A fitted model's guesses (not simulated directly).

Compound; Space group; Case; Method; Remark; Transition level above valence band (0/-1) [eV]
O2Si; P3221; nitrogen substitutional on oxygen; ML-PBE0; further charges may be stable; 4.32
GaSb; P63mc; tin substitutional on antimony; ML-r2SCAN+rVV10 with HSE06 band edges; further charges may be stable; 0.00
Al2B2O7Sr; R32; lithium substitutional on strontium; ML-HSE06; further charges may be stable; 0.86
BiScS3; P21/m; V on Bi's site; ML-r2SCAN+rVV10 with HSE06 band edges; further charges may be stable; 1.21
Be5CaN4; I-4; nitrogen antisite on the beryllium site; ML-r2SCAN with HSE06 band edges; further charges may be stable; 1.98
LiSi2Se; Pbca; As on Se's site; ML-r2SCAN+rVV10 with HSE06 band edges; further charges may be stable; 0.84
chalcopyrite GeMgSb2; -; gold substitutional on magnesium; ML-DD-RSH-CAM; further charges may be stable; 0.12
ordered GaSb0.125As0.875; F-43m; nitrogen substitutional on arsenic; ML-r2SCAN with HSE06 band edges; further charges may be stable; 1.10
ordered Ga0.5In0.5P; P-4m2; magnesium substitutional on gallium; ML-DD-RSH-CAM; further charges may be stable; 0.01
BeCdTe2; I-42d; tellurium antisite on the beryllium site; ML-r2SCAN+rVV10 with HSE06 band edges; further charges may be stable; 1.59
S2Sc2Se; Immm; nitrogen substitutional on selenium; ML-HSE06; further charges may be stable; 0.25
Ga2S2Te; I41md; sulfur antisite on the gallium site; ML-r2SCAN+rVV10 with HSE06 band edges; further charges may be stable; 1.09
Au2BaS2; I41/amd; vacant gold site; ML-HSE06; further charges may be stable; 0.26
Cu2GeS4Sr; P3221; hydrogen interstitial defect; ML-r2SCAN with HSE06 band edges; further charges may be stable; 1.17
Zn2GaPN4; I-4; Li on Zn's site; ML-r2SCAN with HSE06 band edges; further charges may be stable; 0.54
ordered Ba0.5Ca0.5Te2; P4/nbm; indium substitutional on tellurium; ML-DD-RSH-CAM; further charges may be stable; 0.39
Ag2Ru4O9; C2/m; Dy on Ru's site; ML-HSE06; "further charges may be stable; 4f levels left out"; 0.45
IrSbSe; P213; nitrogen substitutional on selenium; ML-r2SCAN with HSE06 band edges; further charges may be stable; 0.74
IrSbTe; P213; N on Te's site; ML-HSE06; further charges may be stable; 0.67
BrGaO3Pb2; P321; vacant bromine site; ML-DD-RSH-CAM; further charges may be stable; 4.07
Nb5VO15; Cc; N on O's site; ML-HSE06; further charges may be stable; 1.56
Sc2(CN2)3; R-3c; V on Sc's site; ML-DD-RSH-CAM; further charges may be stable; 3.43
Si; Fd-3m; substitutional zirconium impurity; ML-r2SCAN with HSE06 band edges; further charges may be stable; 1.11
BLaO3; P21/m; carbon substitutional on oxygen; ML-HSE06; further charges may be stable; 3.16